Estimates for ideal, clean interfaces

Calculations on a face-centered cubic Pt (110)/tetragonal BiOBr (001) stack with ML-estimated r²SCAN+rVV10 (remark: this method failed a lab check: work of separation) yield a work of separation of 0.75 J m-2.
With ML-estimated r²SCAN+rVV10, we obtain for a chalcopyrite-type CuPN2 (101)/cubic KBr (100) stack a work of separation of 0.8 J m-2.
Calculations on Ag(111) on N-ended TaN(11−21) (ε-TaN structure) with ML-estimated r²SCAN+rVV10 (remark: this method has passed no lab check, and failed one on pairs that react) yield a work of separation of 1.64 J m-2.
Calculations on a TiSi2 (010) (Cmcm)/orthorhombic Ni2Si (001) stack with ML-estimated r²SCAN+rVV10 yield a work of separation of 3.68 J m-2.
Calculations on a FeB-type TiB (001)/cubic ErSb (100) stack with ML-estimated r²SCAN+rVV10 yield a work of separation of 2.41 J m-2.
With ML-estimated r²SCAN+rVV10, we obtain for a cubic HoTe (100)/rhombohedral CuGaO2 (01-12) stack (remark: this method failed a lab check: work of separation) a work of separation of 1.22 J m-2.
With ML-estimated r²SCAN+rVV10, we obtain for an orthorhombic BaPd (010)/tetragonal BaO2 (110) stack (remark: this method failed a lab check: work of separation) a work of separation of 0.49 J m-2.
Calculations on Fm-3m Rh(111) on Pm-3n Mo3Ge(100) with ML-estimated r²SCAN+rVV10 yield a work of separation of 4.62 J m-2.
Calculations on Ti-terminated Ti2SC (0001) covered by TiAl (101) with ML-estimated r²SCAN+rVV10 (remark: this method has passed no lab check, and failed one on pairs that react) yield a work of separation of 3.9 J m-2.
With ML-estimated r²SCAN+rVV10, we obtain for a cubic RbCl (110)/cubic C (111) stack a work of separation of 0.03 J m-2.
With ML-estimated r²SCAN+rVV10, we obtain for a cubic TmAu (100)/hexagonal K3As (0001) stack (remark: this method failed a lab check: work of separation) a work of separation of 0.94 J m-2.
Calculations on an orthorhombic AuSn4 (001)/trigonal SnSe2 (0001) stack with ML-estimated r²SCAN+rVV10 (remark: this method failed a lab check: work of separation) yield a work of separation of 0.49 J m-2.
With ML-estimated r²SCAN+rVV10, we obtain for a tetragonal Rb2CaH4 (001)/tetragonal InGaP2 (001) [zincblende (100)] stack a work of separation of 0.61 J m-2.
With ML-estimated r²SCAN+rVV10, we obtain for a L12 ThRh3 (100)/trigonal MgAl2C2 (0001) stack (remark: this method failed a lab check: work of separation) a work of separation of 3.71 J m-2.
Calculations on a hexagonal Ho (10-10)/tetragonal TaP (103) stack with ML-estimated r²SCAN+rVV10 yield a work of separation of 3.37 J m-2.
With ML-estimated r²SCAN+rVV10, we obtain for a hexagonal Zr3Al3C5 (0001)/hexagonal WSe2 (0001) stack (remark: this method failed a lab check: work of separation) a work of separation of 1.34 J m-2.
Calculations on a cubic ZrMo2 (111)/W5Si3-type V5Si3 (101) stack with ML-estimated r²SCAN+rVV10 yield a work of separation of 5.31 J m-2.
Calculations on an orthorhombic NiGe (001)/B1 KF (100) stack with ML-estimated r²SCAN+rVV10 (remark: this method failed a lab check: work of separation) yield a work of separation of 0.35 J m-2.
With ML-estimated r²SCAN+rVV10, we obtain for a hexagonal Zr (0001)/tetragonal AgGaS2 (101) stack (remark: this method failed a lab check: work of separation) a work of separation of 2.96 J m-2.
With ML-estimated r²SCAN+rVV10, we obtain for a monoclinic Ni5Ge3 (100)/hexagonal Hf2S (10-12) stack a work of separation of 4.01 J m-2.
Calculations on a cubic YZn (100)/orthorhombic Ta5B6 (010) stack with ML-estimated r²SCAN+rVV10 yield a work of separation of 3.91 J m-2.
Calculations on a monoclinic Ni3Sn4 (001)/rhombohedral Ca2PI (10-14) stack with ML-estimated r²SCAN+rVV10 (remark: this method failed a lab check: work of separation) yield a work of separation of 0.95 J m-2.
Calculations on a rhombohedral Ni3S2 (10-11)/hexagonal NbAu2 (11-20) stack with ML-estimated r²SCAN+rVV10 yield a work of separation of 2.4 J m-2.
With ML-estimated r²SCAN+rVV10, we obtain for an orthorhombic Ti3B4 (001)/3C-Ag (110) stack a work of separation of 2.29 J m-2.
Calculations on a cubic Ir (110)/monoclinic SrGa4O7 (110) stack with ML-estimated r²SCAN+rVV10 (remark: this method failed a lab check: work of separation) yield a work of separation of 1.9 J m-2.
Calculations on an orthorhombic Nb3B4 (001)/zinc-blende BN (110) stack with ML-estimated r²SCAN+rVV10 (remark: this method failed a lab check: work of separation) yield a work of separation of 2.54 J m-2.
With ML-estimated r²SCAN+rVV10, we obtain for a tetragonal Mo2N (001)/body-centered cubic Na (100) stack a work of separation of 1.08 J m-2.
With ML-estimated r²SCAN+rVV10, we obtain for a tetragonal Pt3Ge (101)/hexagonal Sm (0001) stack a work of separation of 3.9 J m-2.
With ML-estimated r²SCAN+rVV10, we obtain for a tetragonal TiAl (101)/quartz-type AlAsO4 (10-12) stack (remark: this method failed a lab check: work of separation) a work of separation of 2.9 J m-2.
Calculations on R-3m B(01-12) on Pm-3m Ca3BiN(100) with ML-estimated r²SCAN+rVV10 yield a work of separation of 2.08 J m-2.
With ML-estimated r²SCAN+rVV10, we obtain for a tetragonal WSi2 (001)/B3 AlSb (110) stack (remark: this method failed a lab check: work of separation) a work of separation of 1.55 J m-2.
With ML-estimated r²SCAN+rVV10, we obtain for LiGaO2 (010) covered by Sn (100) (remark: this method failed a lab check: a work of adhesion's change between two substrates) a work of separation of 0.86 J m-2.